Surrogate-model predictions for known or invented materials (not first-principles results)

Ba3MnSnPt4 (P4) | ML-r²SCAN | bulk modulus 61 GPa
cubic ZrRu (100) with a tetragonal RuO2 (100) overlayer | ML-r2SCAN+rVV10 (remark: this method failed a lab check) | work of separation per unit area 5.37 J/m^2
C10H6Cl6N2Zn (P-4b2) | ML-r2SCAN+rVV10 | predicted E_g 3.51 eV
monolayer SnS2 contacted by Pt3Sn (111) | ML-r2SCAN+rVV10 with HSE06 band edges (remark: this method failed a lab check) | electron barrier height 0.20 eV
Mg15Cd (P-6m2) | ML-r²SCAN | intraband plasma frequency 6.12 eV
C2H5N11O2 (P-1) | ML-r2SCAN+rVV10 | electron effective mass m* 12.5 m_0
MgY (Pmma) | ML-r²SCAN | intraband plasma frequency 2.89 eV
CaTi2N3 (101) (Pnma) | ML-r²SCAN | γ_surf 1.18 J/m^2
CaMgB2O5 (Pbca), (010) surface | ML-r²SCAN | γ_surf 0.91 J/m^2
RaGa(BO3)F2 (P63/m) | ML-r²SCAN | m_h 6.8 m_0
ZrO2–La2O3–TiO2 glass (49.7 mol% ZrO2, 24.2 mol% La2O3, 26.1 mol% TiO2) | ML-r2SCAN+rVV10 (remark: a learned potential made the glass) | ΔE_f -3.67 eV/atom
Mg3NiIn (Pmma) | ML-r²SCAN | G-modulus 29.1 GPa
Eu2MnGe2O7 (P-421m) | ML-PBEsol+U | static dielectric constant κ 11.6
Sr2InSi2 (100) (Pbam) | ML-r²SCAN | work function Φ 3.00 eV
GdBaO3 (Pnma), V_O migration, path: the easiest | ML-r2SCAN+U on a learned potential's paths | migration barrier 0.71 eV
Sr2OS (P4/nmm) | ML-HSE | predicted E_g 3.73 eV